Estimates, from a fitted model

Pt0.91Au0.09 is described by an ML-estimated elastic constant c12 of 210 GPa.